Task: estimate the ML-r²SCAN result for V_Mg^{×} in orthorhombic SrMg2O3 (strontium magnesium oxide) in Cmc2_1 (magnesium chemical potential at its upper limit).
Answer: formation enthalpy 8.51 eV